## cubic Mg<sub>2</sub>Cd<sub>4</sub>Te<sub>3</sub>S<sub>3</sub> (F-43m, No. 216)
ML-r2SCAN meta-GGA results
high-frequency dielectric constant: 5.9

## amorphous (Al<sub>2</sub>O<sub>3</sub>)<sub>0.55</sub>(SiO<sub>2</sub>)<sub>0.31</sub>(BaO)<sub>0.14</sub>
ML-r²SCAN+rVV10 results
remark: a learned potential made the glass
Young modulus: 107 GPa

## YCu2As (Cmcm)
ML-r2SCAN meta-GGA results
formation energy per atom: -0.7 eV/atom

## triclinic TlCrF<sub>6</sub> (P-1, No. 2)
ML-r²SCAN+U results
bulk modulus: 35 GPa

## tetragonal BaAg<sub>3</sub>In (I4mm, No. 107), silver diffusion via vacancies, path: the easiest
ML-r²SCAN on a learned potential's paths results
E<sub>m</sub>: 0.3 eV

## Ge2Si2OS7 (I41/a), Ge migration by the vacancy mechanism, charge: 3, path: the easiest
ML-r²SCAN on a learned potential's paths results
E<sub>m</sub>: 1.1 eV

## tetragonal ZrNiRhGa (I-4m2, No. 119)
ML-r2SCAN meta-GGA results
bulk modulus: 179 GPa

## Lu<sub>2</sub>MnS<sub>4</sub> thiospinel
ML-r²SCAN+rVV10 results
directionally averaged lattice thermal conductivity κ<sub>l</sub> at room temperature for a monoisotopic composition (Peierls–Boltzmann equation, r2SCAN): 8 W m-1 K-1